Estimates for ideal, clean interfaces

* ScPt3(100) [Pm-3m] deposited on MnGa(001) [P4/mmm]: ML-r2SCAN+rVV10 W_sep 5.25 J/m2
* CuInS2(110) [I-42d] deposited on CaZrO3(100) [Pnma]: ML-r2SCAN+rVV10 W_sep 1.12 J/m2